Estimates, from a fitted model

# ML-estimated linear expansion coefficient [ppm/K]; ML-estimated Debye temperature [kelvins]
Ni0.9977Ag0.0023 [Fm-3m] is 13, 467
Na3YCu3Br9Cl3 is 26, 159
Sc5Ge3 is 12, 427
N2Rb2Ti is 18, 263
Sc5Sn3C is 11, 355
LiMgH3 is 19, 754
Zn2La2O5 is 13, 392
Fe2Ni0.1272C0.204N0.5088 is 11, 401
Sc0.1Zr0.9Al3 is 14, 559
MnCo1.62Fe0.38O4 is 11, 492
Ba0.99Pd0.01LiF2.8O0.1 is 26, 393
K3Ca2NiSb3 is 24, 201
CeSn4 is 16, 202
As0.15Zr0.85 is 9, 268
Y5Br11 is 24, 175
OsN is 4.7, 413